Rough figures, taken from calculations and perturbed at random.

Question: For the interface of InP with In₀.₄₃₇₅Al₀.₅Ga₀.₀₆₂₅As, coherently strained to (001)-oriented InP, what is the conduction-band edge of In₀.₄₃₇₅Al₀.₅Ga₀.₀₆₂₅As above that of InP in approximate HSE06 + spin-orbit coupling? Answer: about 0.24 eV.
The approximate dielectric-dependent hybrid + spin-orbit coupling value of the conduction-band edge of β-Al₁.₂₅Ga₀.₇₅O₃ above that of β-Al₀.₂₅Ga₁.₇₅O₃ for the interface of β-(Al₀.₁₂₅Ga₀.₈₇₅)₂O₃ with β-(Al₀.₆₂₅Ga₀.₃₇₅)₂O₃, coherently strained to (010)-oriented β-Al₁.₂₅Ga₀.₇₅O₃ is about 0.71 eV.
Based on approximate HSE06 + spin-orbit coupling, the conduction-band edge of In₀.₈₁₂₅Ga₀.₁₈₇₅As₀.₄₃₇₅Sb₀.₅₆₂₅ above that of In₀.₁₈₇₅Al₀.₁₂₅Ga₀.₆₈₇₅Sb for the interface of In₀.₁₈₇₅Al₀.₁₂₅Ga₀.₆₈₇₅Sb with In₀.₈₁₂₅Ga₀.₁₈₇₅As₀.₄₃₇₅Sb₀.₅₆₂₅, coherently strained to (001)-oriented AlSb is estimated at -0.44 eV.
For the interface of Ca₀.₅Pb₀.₅Zr₀.₂₅Ge₀.₇₅O₃ with LaAl₀.₇₅Y₀.₂₅O₃, coherently strained to (001)-oriented LaAl₀.₇₅Y₀.₂₅O₃ (remark: this method failed a lab check: barrier for electrons), we find the approximate dielectric-dependent hybrid + spin-orbit coupling conduction-band edge of LaAl₀.₇₅Y₀.₂₅O₃ above that of Ca₀.₅Pb₀.₅Zr₀.₂₅Ge₀.₇₅O₃ to be 2.04 eV.
Based on approximate dielectric-dependent hybrid + spin-orbit coupling, the conduction-band edge of β-Al₁.₂₅In₀.₅Ga₀.₂₅O₃ above that of β-Al₀.₂₅In₀.₂₅Ga₁.₅O₃ for β-Al0.25In0.25Ga1.5O3/β-Al1.25In0.5Ga0.25O3 on β-Ga2O3(−201) is estimated at about 0.39 eV.
The conduction-band edge of AlAs above that of In₀.₆₂₅Ga₀.₃₇₅P obtained with approximate HSE06 + spin-orbit coupling for the interface of InGaP (62.5% In) with AlAs, coherently strained to (001)-oriented In₀.₆₂₅Ga₀.₃₇₅P is 0.31 eV.
Density functional theory with approximate dielectric-dependent hybrid + spin-orbit coupling puts the conduction-band edge of NaTaO₃ above that of Na₀.₅Ag₀.₅TaO₃ for the interface of Na₀.₅Ag₀.₅TaO₃ with NaTaO₃, coherently strained to (001)-oriented NaTaO₃ (remark: this method failed a lab check: barrier for electrons) at -0.04 eV.
Note on the interface of AlAsP (50% P) with InAlP (37.5% In), coherently strained to (001)-oriented AlAs₀.₄₃₇₅P₀.₅₆₂₅: conduction-band edge of In₀.₃₇₅Al₀.₆₂₅P above that of AlAs₀.₅P₀.₅ with approximate HSE06 + spin-orbit coupling is 0.04 eV.
If you need the conduction-band edge of Cd₀.₀₆₂₅Mg₀.₉₃₇₅S₀.₅₆₂₅Se₀.₄₃₇₅ above that of MgS₀.₈₇₅Se₀.₁₂₅ for the interface of MgSSe (12.5% Se) with Cd₀.₀₆₂₅Mg₀.₉₃₇₅S₀.₅₆₂₅Se₀.₄₃₇₅, coherently strained to (001)-oriented GaAs, approximate HSE06 + spin-orbit coupling gives about -0.05 eV.
As for β-Al1.25In0.25Ga0.5O3/β-Al1.25Ga0.75O3 on β-Ga2O3(010), the conduction-band edge of β-Al₁.₂₅Ga₀.₇₅O₃ above that of β-Al₁.₂₅In₀.₂₅Ga₀.₅O₃ with approximate dielectric-dependent hybrid + spin-orbit coupling comes out at about 0.52 eV.
With approximate HSE06 + spin-orbit coupling, the conduction-band edge of Al₀.₉₃₇₅Ga₀.₀₆₂₅As above that of Ge for the interface of Ge with AlGaAs (93.75% Al), coherently strained to (110)-oriented Ge (remark: this method failed a lab check: barrier for electrons) is 0.23 eV.
This section concerns Si0.75Ge0.25/Si0.4375Ge0.5625 on Si0.75Ge0.25(001), whose conduction-band edge of Si₀.₄₃₇₅Ge₀.₅₆₂₅ above that of Si₀.₇₅Ge₀.₂₅ in approximate HSE06 + spin-orbit coupling is about -0.4 eV.
The approximate HSE06 + spin-orbit coupling result for the conduction-band edge of Si₀.₇₅Ge₀.₂₅ above that of Si₀.₀₆₂₅Ge₀.₈₇₅Sn₀.₀₆₂₅ of Si0.0625Ge0.875Sn0.0625/Si0.75Ge0.25 on Si0.75Ge0.25(001) is -0.3 eV.
Note that the approximate HSE06 + spin-orbit coupling conduction-band edge of In₀.₂₅Ga₀.₇₅As₀.₈₇₅Sb₀.₁₂₅ above that of GaAs₀.₅Sb₀.₅ for GaAs0.5Sb0.5/In0.25Ga0.75As0.875Sb0.125 on InP(001) is about -0.37 eV.
In this work, the conduction-band edge of Ge above that of Al₀.₇₅Ga₀.₂₅As for the interface of AlGaAs (75% Al) with Ge, coherently strained to (110)-oriented Cd₀.₁₈₇₅Mg₀.₈₁₂₅S (remark: this method failed a lab check: barrier for electrons) at the approximate HSE06 + spin-orbit coupling level is -0.13 eV.
In the case of the interface of InGaP (62.5% In) with In₀.₆₈₇₅Ga₀.₃₁₂₅As₀.₃₇₅P₀.₆₂₅, coherently strained to (001)-oriented GaAs, the conduction-band edge of In₀.₆₈₇₅Ga₀.₃₁₂₅As₀.₃₇₅P₀.₆₂₅ above that of In₀.₆₂₅Ga₀.₃₇₅P from approximate HSE06 + spin-orbit coupling is -0.30 eV.
Approximate HSE06 + spin-orbit coupling conduction-band edge of Hg₀.₆₈₇₅Cd₀.₃₁₂₅Te above that of Hg₀.₁₂₅Cd₀.₈₇₅Te for the interface of HgCdTe (12.5% Hg) with HgCdTe (68.75% Hg), coherently strained to (110)-oriented CdTe: about -0.6 eV.
